Machine-learning estimates, not calculations

## film of rhombohedral Bi2Te2Se(0001) on trigonal CaI2(0001)
ML-predicted r2SCAN+rVV10 results
work of separation: 0.21 J m⁻²

## film of cubic NaBr(100) on cubic PbS(110)
ML-predicted r2SCAN+rVV10 results
work of separation: 0.36 J m⁻²

## Al(111) on NiGe(111) (MnP structure)
ML-predicted r2SCAN+rVV10 results
remark: this method has passed no lab check, and failed one on pairs that react
work of separation: 2.08 J m⁻²

## film of hexagonal Hf5Al3N(0001) on cubic GaAs(111)B
ML-predicted r2SCAN+rVV10 results
remark: this method failed a lab check: work of separation
work of separation: 2.66 J m⁻²

## I4/mmm Ca4P2O(001) on Pna21 CdP2(010)
ML-predicted r2SCAN+rVV10 results
work of separation: 0.86 J m⁻²

## film of orthorhombic Co2Si(101) on α-B6O(10-11)
ML-predicted r2SCAN+rVV10 results
remark: this method failed a lab check: work of separation
work of separation: 3.36 J m⁻²

## film of ilmenite-type CaSnO3(0001) on InSe(0001) (P6_3/mmc)
ML-predicted r2SCAN+rVV10 results
work of separation: 0.38 J m⁻²

## film of orthorhombic PtSi(011) on rhombohedral CdCN2(01-12)
ML-predicted r2SCAN+rVV10 results
remark: this method failed a lab check: work of separation
work of separation: 1.11 J m⁻²

## Pt(111)/C-terminated W2C(110) (ζ-Fe2N structure)
ML-predicted r2SCAN+rVV10 results
remark: this method has passed no lab check, and failed one on pairs that react
work of separation: 3.83 J m⁻²

## CuPd(110) on Al2O3(11−20) (corundum structure)
ML-predicted r2SCAN+rVV10 results
remark: this method failed a lab check: a work of adhesion's change between two substrates
work of separation: 1.35 J m⁻²

## film of hexagonal Cd(0001) on fcc Au(110)
ML-predicted r2SCAN+rVV10 results
work of separation: 1.95 J m⁻²

## film of cubic HfW2(110) on cubic SrMg(100)
ML-predicted r2SCAN+rVV10 results
work of separation: 2.83 J m⁻²